Neural-network predictions (not calculations):

Task: estimate the ML-r2SCAN+U and PBEsol+U result for MgGe9Mo5O22 in Pnma.
Answer: static dielectric constant 12

Q: What does ML-DFT-r2SCAN give for Cs2Zr3Ta2Se3N7 in P-1?
A: The static dielectric constant is 14.

Q: What does ML-r2SCANh give for LuAgTe2 in P3m1?
A: The static dielectric constant is 14.

Q: What does ML-r2SCAN+U and HSE06 give for C4H8MnN2O6 in C2/c?
A: The static dielectric constant is 4.8.

Q: What does ML-DFT-r2SCAN give for LiP in P21/c?
A: The static dielectric constant is 17.

Task: estimate the ML-DFT-r2SCAN result for CaMgPt3O8 in C2/m.
Answer: static dielectric constant 9

Task: estimate the ML-r2SCAN+U and HSE06 result for NaMg5Ni2O8 in P-1.
Answer: static dielectric constant 11

Task: estimate the ML-r2SCAN+U and HSE06 result for Cd2NiUO6 in P21/c.
Answer: static dielectric constant 17

Task: estimate the ML-r2SCANh result for Rb3P5O14 in P31m.
Answer: static dielectric constant 5.4

Task: estimate the ML-r2SCAN+U and HSE06 result for Li5CrI8 in Cmmm.
Answer: static dielectric constant 11

Task: estimate the ML-DFT-r2SCAN result for SrThAs2 in R-3m.
Answer: static dielectric constant 27

Task: estimate the ML-r2SCAN and r2SCAN+rVV10 result for Fr2RbSb in F-43m.
Answer: static dielectric constant 14

Task: estimate the ML-r2SCAN and PBEsol+U result for RhAs2O6 in C2/m.
Answer: static dielectric constant 12

Task: estimate the ML-DFT-r2SCAN result for SiP in P63/mmc.
Answer: static dielectric constant 9

Q: What does ML-r2SCAN+U and HSE06 give for Mg7PtO4F12 in P1?
A: The static dielectric constant is 6.4.

Q: What does ML-DFT-r2SCAN give for Zn3Se2S in Cc?
A: The static dielectric constant is 9.

Q: What does ML-DFT-r2SCAN give for BaCa2Al17O4F51 in Cmc21?
A: The static dielectric constant is 7.

Task: estimate the ML-DFT-r2SCAN result for SrAlF5 in P21/c.
Answer: static dielectric constant 7

Q: What does ML-DFT-r2SCAN give for BaAlPbH in P3m1?
A: The static dielectric constant is 22.

Task: estimate the ML-r2SCAN+U and HSE06 result for Fe(BF4)2 in Pbam.
Answer: static dielectric constant 4.0

Task: estimate the ML-r2SCAN and r2SCAN+rVV10 result for MoO2F2 in Cmcm.
Answer: static dielectric constant 8

Task: estimate the ML-r2SCAN+U, with HSE06's ε∞ result for Li2Zn4O5 in Pnnm.
Answer: static dielectric constant 9

Task: estimate the ML-DFT-r2SCAN result for Ba4InTaO8 in Cmmm.
Answer: static dielectric constant 24

Q: What does ML-DFT-r2SCAN give for Ba4As2S in I-42d?
A: The static dielectric constant is 22.